Machine-learning estimates for possibly hypothetical materials

Task: estimate the ML-r²SCAN result for Sc3FeC4 on GaN(000-1).
Answer: interfacial energy γ 0.1 J m⁻²